Estimated by a model fitted to DFT

compound & space group & system & method & remark & charge transition level (-1/-2) below the conduction band minimum [eV] \\
\hline
4H-SiC & P63mc & Ni interstitial adjacent to Mg occupying one Si site & estimated HSE06 & shallow levels aren't counted & 0.97 \\